Machine-learning estimates, not calculations

ML-predicted r2SCAN+rVV10 predicts that pyrite-type PdAs2 (111) with an orthorhombic TiGe2 (010) overlayer has a work of separation of 2.11 J/m².
ML-predicted r2SCAN+rVV10 gives tetragonal ZnGa2Te4 (001) with a trigonal Ag2F (10-10) overlayer (remark: this method failed a lab check: work of separation) a work of separation of 1.29 J/m².
ML-predicted r2SCAN+rVV10 predicts that Fm-3m Cu(110) on F-43m BeSe(111)A (remark: this method failed a lab check: work of separation) has a work of separation of 1.36 J/m².
ML-predicted r2SCAN+rVV10 gives hexagonal Nb2AlC (0001) with a face-centered cubic Pd (111) overlayer a work of separation of 5.53 J/m².
ML-predicted r2SCAN+rVV10 predicts that trigonal Ta2C (0001) with a trigonal Ti3O (10-11) overlayer has a work of separation of 4.3 J/m².
ML-predicted r2SCAN+rVV10 gives hexagonal Si3N4 (10-10) with a D019 Ti3Al (0001) overlayer (remark: this method failed a lab check: work of separation) a work of separation of 3.62 J/m².
ML-predicted r2SCAN+rVV10 gives TiSi2 (001) [Fddd] with a MgCu2-type ZrW2 (111) overlayer a work of separation of 5.07 J/m².
ML-predicted r2SCAN+rVV10 gives Pm-3m TbMg(110) on Im-3m Nb(110) a work of separation of 2.68 J/m².
ML-predicted r2SCAN+rVV10 predicts that Cu3Au-type VIr3 (111) with a hexagonal Nb5N6 (0001) overlayer has a work of separation of 2.86 J/m².
ML-predicted r2SCAN+rVV10 predicts that cubic RuAl (100) with a FeB-type TiB (001) overlayer has a work of separation of 7.85 J/m².
ML-predicted r2SCAN+rVV10 predicts that K2NiF4-type Ba2ZrS4 (001) with a vacancy-ordered double perovskite Cs2ZrCl6 (110) overlayer has a work of separation of 0.22 J/m².
ML-predicted r2SCAN+rVV10 gives Fm-3m ScB12(100) on Pm-3m Fe4N(100) a work of separation of 5.55 J/m².
ML-predicted r2SCAN+rVV10 gives hexagonal ZnO (0001)A with a cubic CoAl2O4 (111) overlayer a work of separation of 1.71 J/m².
ML-predicted r2SCAN+rVV10 gives tetragonal BaS3 (100) with a cubic TiN (100) overlayer (remark: this method failed a lab check: work of separation) a work of separation of 0.65 J/m².
ML-predicted r2SCAN+rVV10 predicts that CsCl-type HoRh (111) with a cubic Laves phase NdMg2 (111) overlayer has a work of separation of 2.84 J/m².
ML-predicted r2SCAN+rVV10 predicts that cubic PdCu3 (100) with a tetragonal Mo2N (001) overlayer has a work of separation of 3.11 J/m².